{"compound": "LiAg3Ta4O12", "space_group": "Pm", "method": "ML-r2SCANh", "remark": "without LO-TO splitting", "top zone-centre optical mode [cm^-1]": 944}
{"compound": "tetragonal Na5VWS8", "space_group": "P-4", "method": "ML-r2SCAN+rVV10", "remark": "without LO-TO splitting", "top zone-centre optical mode [cm^-1]": 493}
{"compound": "Cs6Na3GaB2P6", "space_group": "I-4", "method": "ML-r2SCAN+rVV10", "remark": "without LO-TO splitting", "top zone-centre optical mode [cm^-1]": 953}
{"compound": "monoclinic CaLaZn(PO4)F4", "space_group": "C2", "method": "ML-r2SCAN", "remark": "without LO-TO splitting", "top zone-centre optical mode [cm^-1]": 1031}
{"compound": "triclinic ZrCr2O8", "space_group": "P1", "method": "ML-r2SCAN", "remark": "without LO-TO splitting", "top zone-centre optical mode [cm^-1]": 1067}
{"compound": "monoclinic CaSi4O9", "space_group": "C2", "method": "ML-r2SCAN", "remark": "without LO-TO splitting", "top zone-centre optical mode [cm^-1]": 1152}
{"compound": "monoclinic Y4Al6O15", "space_group": "C2/c", "method": "ML-r2SCAN", "remark": "without LO-TO splitting", "top zone-centre optical mode [cm^-1]": 918}
{"compound": "monoclinic Zn2NiSeO6", "space_group": "C2/c", "method": "ML-r2SCAN+U", "remark": "without LO-TO splitting", "top zone-centre optical mode [cm^-1]": 731}
{"compound": "monoclinic SrMo3O6(PO4)2", "space_group": "P21/m", "method": "ML-r2SCAN+U", "remark": "without LO-TO splitting", "top zone-centre optical mode [cm^-1]": 1151}
{"compound": "rhombohedral NaGeS2", "space_group": "R-3m", "method": "ML-r2SCAN", "remark": "without LO-TO splitting", "top zone-centre optical mode [cm^-1]": 320}
{"compound": "Hg18Mo3As25P23", "space_group": "R3", "method": "ML-r2SCAN+rVV10", "remark": "without LO-TO splitting", "top zone-centre optical mode [cm^-1]": 428}
{"compound": "orthorhombic FePO4 (ferric phosphate)", "space_group": "Pbca", "method": "ML-r2SCAN+U", "remark": "without LO-TO splitting", "top zone-centre optical mode [cm^-1]": 1204}
{"compound": "monoclinic CsNp2O7", "space_group": "Pm", "method": "ML-r2SCAN+U", "remark": "without LO-TO splitting", "top zone-centre optical mode [cm^-1]": 869}
{"compound": "triclinic ZrTiSe2S8", "space_group": "P-1", "method": "ML-r2SCAN+rVV10", "remark": "without LO-TO splitting", "top zone-centre optical mode [cm^-1]": 457}
{"compound": "monoclinic Li2PbSe3", "space_group": "Cc", "method": "ML-r2SCANh", "remark": "without LO-TO splitting", "top zone-centre optical mode [cm^-1]": 345}
{"compound": "tetragonal SrYAlTiO6", "space_group": "P42/n", "method": "ML-r2SCAN", "remark": "without LO-TO splitting", "top zone-centre optical mode [cm^-1]": 800}